Surrogate-model predictions

wurtzite GaN in P63mc, Mn_Ga-P_Ga complex
functional: surrogate HSE06
charge-neutral pair binding energy: 2.39 eV

polar orthorhombic HfO2, single P atom replacing Hf in the first coordination shell of interstitial H
functional: ML-estimated HSE06
defect-pair binding energy for P_Hf(-3) + H_i(-1) → P_Hf–H_i(-4): 0.73 eV

sapphire (Al2O3), single La atom replacing Al and a single Li atom replacing Al side by side
functional: ML-predicted HSE06
binding energy of the pair in charge state 0: 1.46 eV

α-quartz SiO2, nearest-neighbor pair of a lithium atom occupying a silicon site and a calcium atom occupying a silicon site
functional: ML-HSE06
pair binding energy (Ca_Si(0) + Li_Si(0) → Ca_Si–Li_Si(0)): 4.09 eV